# Approximate values from a learned model for known or invented materials (not calculations)

| compound | symmetry | theory | elastic constant (C66) [GPa] |
|---|---|---|---|
| Ti4Ni5Zn | P4/mmm | ML-r²SCAN | 65.1 |
| Hf2Zr2N3 | C2/m | ML-r²SCAN | 136.2 |
| monoclinic CuCa₂As₂ | C2/m | ML-r2SCAN+rVV10 | 37.2 |
| orthorhombic Ga₄CoSr | Pmma | ML-r²SCAN | 69.4 |
| Bi2CuPtO6 | P21/c | ML-r2SCAN+rVV10 | 43.3 |
| tetragonal In₃WRu₄ | P4/mmm | ML-r²SCAN | 105.8 |
| HfZr5Pd6 | Cmmm | ML-r²SCAN | 17.5 |
| orthorhombic Mo₅O₁₂ | Pnma | ML-r2SCAN+U | 49.8 |
| monoclinic W₂Fe₂MgScC | Cm | ML-r²SCAN | 71.4 |
| orthorhombic Bi₃Cu₃Li₆Sb₄S₁₈ | Fddd | ML-r2SCAN+rVV10 | 22.3 |
| tetragonal Ba₈Ge | I4/mmm | ML-r²SCAN | 6.4 |
| monoclinic Cr₃Ti₂P₄ | C2/m | ML-r²SCAN | 110.5 |
| CrZrO4 | P-1 | ML-r²SCAN | 113.2 |
| tetragonal AlZn₂Ti₉ | P4/mmm | ML-r²SCAN | 84.3 |
| SmAsSe | Pnma | ML-r2SCAN+rVV10 | 50.7 |
| tetragonal Tl₂Ca | I4/mcm | ML-r²SCAN | 18.1 |